Estimated by a model fitted to DFT

polar orthorhombic hafnium(IV) oxide in No. 29, N$_{i}$ diffusion, q=+1 by ML-predicted HSE06 → migration barrier 1.52 eV
fluorite-type calcium difluoride in No. 225, Pt$_{i}$ diffusion, q=+2 by ML-estimated r2SCAN → migration barrier 2.31 eV
rutile titanium(IV) oxide in No. 136, diffusion of Ti-site Ni via Ti vacancies, q=+2 by ML-predicted r2SCAN → migration barrier 1.85 eV
TaC in Fm-3m, Pd migration by the vacancy mechanism, rock-salt, on Ta's site, paired with a vacancy of Ta by surrogate r2SCAN → migration barrier 4.07 eV